compound & symmetry & case & functional & result \\
\hline
H4TeSe5 & I4/m & (001) surface & ML-RPBE & RPBE-calculated adsorption energy E_ads for OH 1.0 eV \\
Ca₃LaRh₈ & #160 & (01-12) surface & ML-RPBE & H adsorption energy (RPBE) -0.7 eV \\
FeCoAl₂ & #139 & (100) surface & an ML model of the study of adsorption in HSE06+D4 (starting from r²SCAN's structures) & H adsorption energy (HSE06+D4) -0.9 eV \\
Zr3In3Ag2Au4 & Pmm2 & (011) surface & an ML model of the study of adsorption in HSE06 (starting from r²SCAN's structures) & H adsorption energy (HSE06) -0.6 eV \\
Sr₂Nb₄MoO₁₂ & #216 & (110) surface & ML-r2SCAN meta-GGA & E_ads of NH₃ (r2SCAN) -1.5 eV \\
Ti₅Al₈B₂₆ & #191 & (30-31) surface & ML-r2SCAN meta-GGA & E_ads of OH (r2SCAN) -1.9 eV \\
Ni2TiGa & P4/mmm & (111) surface & an ML model of the study of adsorption in HSE06+D4 (starting from r²SCAN's structures) & O adsorption energy (HSE06+D4) -1.9 eV \\
SrZn₂Ge₂ & #139 & (001) surface & ML-r2SCAN meta-GGA & O adsorption energy (r2SCAN) -0.7 eV \\